Predictions of a model fitted to DFT for materials that may not exist (not calculations):

We ran ML-DFT (r2SCAN) on beryllium orthophosphate (P2<sub>1</sub>/c) and found that its B<sub>0</sub> is 87 GPa.